Neural-network predictions

Bi diffusion via vacancies in Cs<sub>2</sub>Sr<sub>2</sub>BiSb (P4mm) (ion charge: 2, path: the easiest) was studied in ML-r2SCAN+rVV10 on a learned potential's paths, where its diffusion energy barrier equals 1.5 eV.
Ga<sub>i</sub> migration in Sc<sub>2</sub>Ga<sub>3</sub>Ge<sub>2</sub> (Pmmm) (path: the easiest) was studied in ML-r2SCAN on a learned potential's paths, where its diffusion energy barrier equals 0.2 eV.
Within ML-r2SCAN on a learned potential's paths, Zn<sub>i</sub> migration in ZnGa<sub>2</sub>SiO<sub>6</sub> (Aem2) (ion charge: 2, path: the easiest) is found to have a diffusion energy barrier of 0.7 eV.
Within ML-HSE06 on a learned potential's paths, Sr diffusion via vacancies in Sr<sub>2</sub>FeTaSe<sub>6</sub> (P2<sub>1</sub>/c) (ion charge: 2, path: the easiest) is found to have a diffusion energy barrier of 1.3 eV.
Rb diffusion via vacancies in rubidium tetrafluoroborate (Pnma) (ion charge: 1, path: the easiest) was studied in ML-HSE06 on a learned potential's paths, where its diffusion energy barrier equals 0.6 eV.
Within ML-r2SCAN on a learned potential's paths, Ga migration by the vacancy mechanism in Pd3Cu2Ga4 (C2/m) (path: the easiest) is found to have a diffusion energy barrier of 0.5 eV.
Within ML-HSE06 on a learned potential's paths, Hg migration by the vacancy mechanism in HgGa2SnAs4 (I-42m) (charge: 2, path: the easiest) is found to have a diffusion energy barrier of 1.7 eV.
Within ML-r2SCAN on a learned potential's paths, F<sub>i</sub> migration in calcium fluoride (P4<sub>2</sub>/mnm) (ion charge: -1, path: the easiest) is found to have a diffusion energy barrier of 0.2 eV.
Within ML-r2SCAN on a learned potential's paths, O migration by the vacancy mechanism in InSbO4 (P2/c) (charge: -2, path: the easiest) is found to have a diffusion energy barrier of 1.2 eV.
Within ML-HSE06 on a learned potential's paths, Mg<sub>i</sub> migration in Mg<sub>2</sub>Ti<sub>3</sub>O<sub>8</sub> (P4<sub>3</sub>32) (ion charge: 2, path: the easiest) is found to have a diffusion energy barrier of 1.9 eV.
Ga diffusion via vacancies in gallium (P6<sub>3</sub>/mmc) (path: the easiest) was studied in ML-r2SCAN on a learned potential's paths, where its diffusion energy barrier equals 0.2 eV.
O diffusion via vacancies in CaYGaGeO<sub>6</sub> (I4<sub>1</sub>/a) (ion charge: -2, path: the easiest) was studied in ML-r2SCAN on a learned potential's paths, where its diffusion energy barrier equals 0.7 eV.
Be migration by the vacancy mechanism in Li4Be3O5 (C2) (charge: 3, path: the easiest) was studied in ML-HSE06 on a learned potential's paths, where its diffusion energy barrier equals 1.3 eV.
Within ML-r2SCAN+U on a learned potential's paths, O<sub>i</sub> migration in Sr<sub>4</sub>Ni<sub>2</sub>MoSO<sub>12</sub> (P6<sub>3</sub>/mmc) (path: the easiest) is found to have a diffusion energy barrier of 0.9 eV.
Within ML-HSE06 on a learned potential's paths, K diffusion via vacancies in α-potassium ytterbium tungstate (ion charge: 1, path: the easiest) is found to have a diffusion energy barrier of 1.4 eV.
Si migration by the vacancy mechanism in CdSiP2 (P-4m2) (charge: 3, path: the easiest) was studied in ML-r2SCAN+rVV10 on a learned potential's paths, where its diffusion energy barrier equals 1.5 eV.
Within ML-r2SCAN on a learned potential's paths, Ba<sub>i</sub> migration in Ba<sub>2</sub>CrTaS<sub>6</sub> (C2/m) (ion charge: 2, path: the easiest) is found to have a diffusion energy barrier of 1.3 eV.
K migration by the interstitial mechanism in K2Na2UMoO8 (P-1) (charge: 1, path: the easiest) was studied in ML-r2SCAN on a learned potential's paths, where its diffusion energy barrier equals 0.2 eV.
Interstitial vanadium diffusion in FeV(P<sub>2</sub>O<sub>7</sub>)<sub>2</sub> (P1) (ion charge: 3, path: the easiest) was studied in ML-HSE06 on a learned potential's paths, where its diffusion energy barrier equals 1.2 eV.
Mg diffusion via vacancies in magnesium zirconate (Pnma) (ion charge: 2, path: the easiest) was studied in ML-r2SCAN on a learned potential's paths, where its diffusion energy barrier equals 2.4 eV.
Zr diffusion via vacancies in Zr<sub>5</sub>MgSn<sub>3</sub> (P6<sub>3</sub>/mcm) (path: the easiest) was studied in ML-r2SCAN on a learned potential's paths, where its diffusion energy barrier equals 1.4 eV.
Within ML-r2SCAN on a learned potential's paths, Cd<sub>i</sub> migration in CdGa<sub>4</sub>Ag<sub>2</sub>As<sub>4</sub>S<sub>4</sub> (I-4) (ion charge: 2, path: the easiest) is found to have a diffusion energy barrier of 0.3 eV.
Within ML-r2SCAN on a learned potential's paths, C diffusion via vacancies in calcium monocarbide (C2/m) (path: the easiest) is found to have a diffusion energy barrier of 1.2 eV.
Zn<sub>i</sub> migration in Zn<sub>2</sub>(ZrO<sub>3</sub>)Br<sub>2</sub> (Pccn) (ion charge: 2, path: the easiest) was studied in ML-HSE06 on a learned potential's paths, where its diffusion energy barrier equals 0.6 eV.
Within ML-r2SCAN on a learned potential's paths, La diffusion via vacancies in La<sub>2</sub>Si (I4/mcm) (path: the easiest) is found to have a diffusion energy barrier of 0.5 eV.
Within ML-HSE06 on a learned potential's paths, O diffusion via vacancies in Zn<sub>2</sub>PtO<sub>4</sub> (P4<sub>3</sub>22) (ion charge: -2, path: the easiest) is found to have a diffusion energy barrier of 1.4 eV.
Within ML-r2SCAN on a learned potential's paths, Sb diffusion via vacancies in silver antimonate (R-3) (ion charge: 3, path: the easiest) is found to have a diffusion energy barrier of 1.7 eV.
Within ML-r2SCAN on a learned potential's paths, Cd diffusion via vacancies in CdMoAg<sub>4</sub> (P1) (ion charge: 2, path: the easiest) is found to have a diffusion energy barrier of 0.7 eV.
La migration by the vacancy mechanism in LaGdO3 (P63cm) (charge: 3, path: the easiest) was studied in ML-HSE06 on a learned potential's paths, where its diffusion energy barrier equals 2.5 eV.
Se diffusion via vacancies in InGeSe<sub>3</sub> (P-31m) (ion charge: -2, path: the easiest) was studied in ML-r2SCAN+rVV10 on a learned potential's paths, where its diffusion energy barrier equals 1.4 eV.
B diffusion via vacancies in osmium tetraboride (Pnnm) (path: the easiest) was studied in ML-r2SCAN on a learned potential's paths, where its diffusion energy barrier equals 1.4 eV.
Within ML-HSE06 on a learned potential's paths, O diffusion via vacancies in Cs<sub>2</sub>SrPa<sub>2</sub>O<sub>7</sub> (I4/mmm) (ion charge: 2, path: the easiest) is found to have a diffusion energy barrier of 0.6 eV.